## monoclinic Na₈As₂Se (C2/m)
ML-r2SCAN+rVV10 results
c_V(298 K): 0.633 J/g·K

## SbOCl3 (P42/mnm)
ML-r2SCAN+rVV10 results
mass per unit volume: 3.27 g/cm³